# Neural-network predictions for possibly hypothetical materials

ML-r2SCAN+rVV10 with HSE06 band edges predicts that the aluminum self-interstitial (Al_i) in AlK3P2 (space group P-1, No. 2) (in the growth regime where the defect forms most readily) (remark: further charges may be stable) has a midgap formation energy of 1.6 eV.

ML-r2SCAN+rVV10 with HSE06 band edges predicts that fluorine on the selenium site (F_Se) in SnCsSe3 (space group P-1, No. 2) (in the growth regime where the defect forms most readily) (remark: further charges may be stable) has a midgap formation energy of 0.8 eV.

an ML model of the study of a defect (r2SCAN+rVV10, against HSE06's band edges) gives the sodium interstitial (Na_i) in GaS (space group P6_3/mmc, No. 194) (remark: further charges may be stable) a defect formation energy (DFE) with E_F at the center of the band gap, under defect-favoring growth conditions of 0.7 eV.

ML-r2SCAN+rVV10 with HSE06 band edges gives Sc on Zn's site in ZnCr2O4 (space group Imm2) (in the growth that favours it most) (remark: further charges may be stable) a midgap formation energy of 0.9 eV.

ML-r2SCAN with HSE06 band edges predicts that a magnesium-site vacancy (V_Mg) in MgP4 (space group P2_1/c, No. 14) (in the growth regime where the defect forms most readily) (remark: further charges may be stable) has a midgap formation energy of 1.6 eV.

ML-r2SCAN with HSE06 band edges gives fluorine on the oxygen site (F_O) in W2Y2O9 (space group P-1, No. 2) (in the growth regime where the defect forms most readily) (remark: further charges may be stable) a midgap formation energy of -0.7 eV.

ML-r2SCAN+rVV10 with HSE06 band edges predicts that a hydrogen-site vacancy (V_H) in GeOHCl (space group C2/m, No. 12) (in the growth regime where the defect forms most readily) (remark: further charges may be stable) has a midgap formation energy of 0.4 eV.

an ML model of the study of a defect (r2SCAN, against HSE06's band edges) gives Si on Al's site in GaAl4P5 (space group Cmc21) (remark: further charges may be stable) a defect formation energy (DFE) with E_F at the center of the band gap, under defect-favoring growth conditions of 0.0 eV.

an ML model of the study of a defect (r2SCAN+rVV10, against HSE06's band edges) gives the fluorine interstitial (F_i) in Sb2Te3 (space group C2/m, No. 12) (remark: further charges may be stable) a defect formation energy (DFE) with E_F at the center of the band gap, under defect-favoring growth conditions of 0.8 eV.

ML-r2SCAN with HSE06 band edges gives Se vacancy in CuSbSe2 (space group I-42d) (in the growth that favours it most) (remark: further charges may be stable) a midgap formation energy of 1.3 eV.

an ML model of the study of a defect (r2SCAN, against HSE06's band edges, with one trapped carrier's self-interaction removed) gives gallium on the yttrium site (Ga_Y) in Al3YN4 (space group P-43m, No. 215) (remark: further charges may be stable) a defect formation energy (DFE) with E_F at the center of the band gap, under defect-favoring growth conditions of -0.9 eV.

ML-r2SCAN with HSE06 band edges predicts that interstitial O in Ba3(PO4)2 (space group R-3m) (in the growth that favours it most) (remark: further charges may be stable) has a midgap formation energy of 2.5 eV.

ML-r2SCAN with HSE06 band edges predicts that the silicon self-interstitial (Si_i) in HfSiO4 (space group P-4m2, No. 115) (in the growth regime where the defect forms most readily) (remark: further charges may be stable) has a midgap formation energy of 5.0 eV.

ML-r2SCAN with HSE06 band edges gives Se vacancy in CdSe (space group P3m1) (in the growth that favours it most) (remark: further charges may be stable) a midgap formation energy of 1.1 eV.

an ML model of the study of a defect (r2SCAN+rVV10, against HSE06's band edges, with one trapped carrier's self-interaction removed) gives Sb on S's site in HgCd3S4 (space group P-43m) (remark: further charges may be stable) a defect formation energy (DFE) with E_F at the center of the band gap, under defect-favoring growth conditions of 2.3 eV.

an ML model of the study of a defect (r2SCAN, against HSE06's band edges) predicts that interstitial H in InGaSb2 (space group I-42d) (remark: further charges may be stable) has a defect formation energy (DFE) with E_F at the center of the band gap, under defect-favoring growth conditions of 1.8 eV.

an ML model of the study of a defect (r2SCAN, against HSE06's band edges) gives oxygen on the hydrogen site (O_H) in La2NHCl2 (space group Ibam, No. 72) (remark: further charges may be stable) a defect formation energy (DFE) with E_F at the center of the band gap, under defect-favoring growth conditions of 0.5 eV.

an ML model of the study of a defect (r2SCAN+rVV10, against HSE06's band edges, with one trapped carrier's self-interaction removed) gives Ag vacancy in Y4Hf7Ag14Sn7O40 (space group Cmc21) (remark: further charges may be stable) a defect formation energy (DFE) with E_F at the center of the band gap, under defect-favoring growth conditions of 0.2 eV.

an ML model of the study of a defect (r2SCAN, against HSE06's band edges) gives the magnesium interstitial (Mg_i) in ErTbSi2O7 (space group P-1, No. 2) (remark: further charges may be stable) a defect formation energy (DFE) with E_F at the center of the band gap, under defect-favoring growth conditions of 1.2 eV.

an ML model of the study of a defect (r2SCAN, against HSE06's band edges, with one trapped carrier's self-interaction removed) gives bismuth on the sulfur site (Bi_S) in HgMg3S4 (space group P-43m, No. 215) (remark: further charges may be stable) a defect formation energy (DFE) with E_F at the center of the band gap, under defect-favoring growth conditions of 3.7 eV.

ML-r2SCAN with HSE06 band edges gives the hydrogen interstitial (H_i) in V2MgO6 (space group C2/m, No. 12) (in the growth regime where the defect forms most readily) (remark: further charges may be stable) a midgap formation energy of -0.2 eV.

ML-r2SCAN+rVV10 with HSE06 band edges gives a zinc-on-arsenic antisite defect (Zn_As) in AlZn2AsSe2 (space group Imm2, No. 44) (in the growth regime where the defect forms most readily) (remark: further charges may be stable) a midgap formation energy of 2.7 eV.

ML-r2SCAN+rVV10 with HSE06 band edges predicts that boron on the strontium site (B_Sr) in In2SrSe4 (space group Fddd, No. 70) (in the growth regime where the defect forms most readily) (remark: further charges may be stable) has a midgap formation energy of 2.7 eV.

ML-r2SCAN with HSE06 band edges gives K vacancy in KAuF4 (space group C2/c) (in the growth that favours it most) (remark: further charges may be stable) a midgap formation energy of 0.7 eV.

an ML model of the study of a defect (r2SCAN, against HSE06's band edges, with one trapped carrier's self-interaction removed) predicts that Li on Mg's site in Sm2MgPdO6 (space group P21/c) (remark: further charges may be stable) has a defect formation energy (DFE) with E_F at the center of the band gap, under defect-favoring growth conditions of 0.1 eV.

ML-r2SCAN with HSE06 band edges predicts that interstitial H in Cu2TiSe3 (space group C2/m) (in the growth that favours it most) (remark: further charges may be stable) has a midgap formation energy of 1.6 eV.

an ML model of the study of a defect (r2SCAN, against HSE06's band edges) predicts that copper on the gallium site (Cu_Ga) in HgGa8MgS14 (space group Pa-3, No. 205) (remark: further charges may be stable) has a defect formation energy (DFE) with E_F at the center of the band gap, under defect-favoring growth conditions of 0.7 eV.

ML-r2SCAN with HSE06 band edges gives a selenium-site vacancy (V_Se) in ZnMgSeS (space group R3m, No. 160) (in the growth regime where the defect forms most readily) (remark: further charges may be stable) a midgap formation energy of 2.2 eV.

ML-r2SCAN with HSE06 band edges gives magnesium on the gallium site (Mg_Ga) in Ga2BaO4 (space group P2_1/c, No. 14) (in the growth regime where the defect forms most readily) (remark: further charges may be stable) a midgap formation energy of 0.8 eV.

an ML model of the study of a defect (r2SCAN, against HSE06's band edges) predicts that nickel on the germanium site (Ni_Ge) in Al2ZnGeN4 (space group I-42m, No. 121) (remark: further charges may be stable) has a defect formation energy (DFE) with E_F at the center of the band gap, under defect-favoring growth conditions of 4.3 eV.

an ML model of the study of a defect (r2SCAN, against HSE06's band edges) predicts that interstitial P in SiC (space group F-43m) (remark: further charges may be stable) has a defect formation energy (DFE) with E_F at the center of the band gap, under defect-favoring growth conditions of 7.6 eV.

ML-r2SCAN with HSE06 band edges predicts that cerium on the strontium site (Ce_Sr) in RhInSr3O6 (space group R-3c, No. 167) (in the growth regime where the defect forms most readily) (remark: further charges may be stable) has a midgap formation energy of 1.7 eV.